Rough figures, taken from calculations and perturbed at random

1. 4H-SiC [P63mc], As on Si's site next to P on C's site: approximate HSE06 (remark: As_Si–P_C(0) can rearrange into a lower defect) Eb for neutral defects (positive if bound) 0.99 eV
2. bixbyite scandia, complex of a silicon-for-scandium substitution and a vacant oxygen site: approximate HSE06 Eb for Si_Sc′ + Va_O′ + e⁻ → (Si_Sc-Va_O)′′′ (positive if bound) 2.15 eV
3. alpha-quartz silica [P3221, no. 154], complex of an arsenic-for-silicon substitution and a tin-for-silicon substitution: approximate HSE06 Eb for neutral defects (positive if bound) 0.94 eV
4. monoclinic gallium(III) oxide, complex of a tin-for-gallium substitution and a zinc-for-gallium substitution: approximate HSE06 Eb for neutral defects (positive if bound) 3.52 eV
5. tetragonal germania, complex of a nitrogen-for-oxygen substitution and a vacant oxygen site: approximate HSE06 Eb for EF at midgap (positive if bound) 0.89 eV
6. zinc-blende gallium phosphide, complex of a cadmium-for-gallium substitution and a silicon-for-gallium substitution: approximate HSE06 Eb for neutral defects (positive if bound) 2.98 eV
7. diamond cubic silicon, complex of substitutional gold and sodium at an interstitial site: approximate HSE06 Eb for Au_Si′ + Na_i^{•} → (Au_Si-Na_i)^{×} (positive if bound) 0.94 eV
8. wurtzite aluminum nitride, complex of a boron-for-aluminum substitution and an yttrium-for-aluminum substitution: approximate HSE06 Eb for EF at the VBM (positive if bound) 0.68 eV